# Surrogate-model predictions for possibly hypothetical materials (not first-principles results)

formula, space group, system, theory, remark, result
a-SiO2/a-HfO2 interface with Ra–Dy oxide interlayer (cation ratio 75:25), -, -, ML-r2SCAN meta-GGA, a learned potential made the glass; this method failed a lab check; the HfO2 is largely crystalline, threshold shift -0.94 V
gallium antimonide (110) [F-43m] with a tin monoxide (001) [P4/nmm] overlayer, -, -, ML-r2SCAN+rVV10 with HSE06 band edges, -, valence offset (film less substrate) -0.2 eV
Mg2CaP2, P-3m1, lithium on the magnesium site, ML-r2SCAN with HSE06 band edges, further charges may be stable, transition level above valence band (0/-1) 0.1 eV
Ta11Zr7C10N8, P4mm, -, "ML-r2SCAN, quasi-harmonic to first order", -, mean linear thermal expansion at 300 K by r2SCAN 6 10⁻⁶/K
Mg2ScSi2, I4/mmm, -, ML-PBEsol + spin-orbit coupling, -, resistivity at 300 K 23 μΩ cm
CuNa2P, Cmcm, phosphorus antisite on the copper site, ML-r2SCAN with HSE06 band edges, further charges may be stable, transition level above valence band (+1/0) 0.5 eV
LaKSiS4, P21, -, ML-r2SCAN and r2SCAN+rVV10, -, static dielectric constant 10
NiK2O2, Cmc21, -, ML-HSE06 hybrid DFT, -, predicted band gap 3.7 eV
PbZrO3/PbHfO3 on Ba0.5Pb0.5Hf0.5Ti0.5O3(001), -, -, an ML model of a dielectric-dependent hybrid + spin-orbit coupling, this method failed a lab check, hole barrier from the first layer into the second 0.1 eV
TlZn3O5H4F3, P-1, -, ML-r2SCAN+rVV10, -, formation energy -1.6 eV/atom
NbLaMg2O6, P-31m, temperature: 300, ML-r2SCAN meta-GGA, -, mean lattice thermal conductivity with one isotope of each element at 300 K by the Boltzmann equation in r2SCAN 3 W/(m K)
CsNaGeF6, P312, -, ML-r2SCAN meta-GGA, -, electron effective mass 0.7 m_e